Approximate values: calculated results with some random noise added.

Method: approximate DFT-r2SCAN; property: transition level above valence band (+1/0); structure: a F interstitial neighboring Zr incorporated on the In sublattice in bixbyite indium oxide (Ia-3); value: -0.04 eV.
For a vacant Ga site in monoclinic gallium oxide (remark: the host may rearrange around v_Ga(-2); v_Ga can rearrange into a lower defect), the transition level above valence band (-2/-3) at the approximate DFT-HSE06 level of theory is about 2.2 eV.
The approximate DFT-r2SCAN number for the transition level above valence band (-2/-3) of Ti incorporated on the Hf sublattice neighboring Ba incorporated on the Hf sublattice in monoclinic hafnium oxide is about 3.9 eV.
System: La incorporated on the Zr sublattice neighboring Ga incorporated on the Hf sublattice in monoclinic HZO (Pc, ordered alloy structure) (remark: the host may rearrange around Ga_Hf–La_Zr(0)); functional: approximate DFT-r2SCAN; transition level above valence band (0/-2): about 0.80 eV.
We report the approximate DFT-r2SCAN transition level above valence band (-1/-2) for Mg on Hf's site next to a vacancy of O in HfO2 (Pca21) as about 4.2 eV.
The short answer is that the approximate DFT-r2SCAN transition level above valence band (+2/+1) for a vacant Ga site neighboring N incorporated on the O sublattice in monoclinic IGZO (P2/m, ordered alloy structure) (remark: the host may rearrange around N_O–v_Ga(+2); the host may rearrange around N_O–v_Ga(+1)) is about 0.81 eV.
